Surrogate-model predictions for materials that may not exist (not calculations):

La2BaI8 (C2/m) was studied in ML-r2SCAN+rVV10, where its predicted Eg^dir (with SOC) equals 2.23 eV.
ScPoCl (Pmmn) was studied in ML-HSE06 hybrid DFT, where its predicted Eg^dir (with SOC) equals 0.47 eV.
Fr2KLuScI6Cl3 (P-1) was studied in ML-HSE06 hybrid DFT, where its predicted Eg^dir (with SOC) equals 3.51 eV.
AgGaTe2 (Ibam) was studied in ML-HSE06 hybrid DFT, where its predicted Eg^dir (with SOC) equals 0.53 eV.
Within ML-r2SCAN meta-GGA, Mg7Cd16Zn8WSe32 (P1) is found to have a predicted Eg^dir (with SOC) of 0.52 eV.
Within ML-HSE06 hybrid DFT, Ba2AmSbO6 (R-3) is found to have a predicted Eg^dir (with SOC) of 2.71 eV.
LaZnVO5 (P21/c) was studied in ML-HSE06 hybrid DFT, where its predicted Eg^dir (with SOC) equals 4.57 eV.
C6IN3Cl2F2 (P21/c) was studied in ML-HSE06 hybrid DFT, where its predicted Eg^dir (with SOC) equals 3.66 eV.